Estimates, from a fitted model

For each compound: ML-estimated lattice parameter a [Angstrom]; ML-estimated Debye temperature [kelvin]; ML-estimated thermal conductivity [W/mK]; ML-estimated shear modulus [gigapascals]
Pd0.1Cd0.9Ir3C0.97 (space group Pm-3m), 4.283 283 15.1 90
LaO0.0564N0.8836 (space group Fm-3m), 6.48 344 3.53 59
EuCo2Al4 (space group P4/ncc), 8.68 410 10.1 63
SmSeAs (space group F-43m), 4.497 273 1.78 45
SiYGa4 (space group F-43m), 6.44 321 19.1 40
Ti2MnCoO6 (space group R-3), 5.181 538 3.14 69
Ce0.7Sm0.3C2 (space group I4/mmm), 4.120 314 15.9 40
Sr0.48Cd0.52F2 (space group Fm-3m), 5.532 327 2.15 30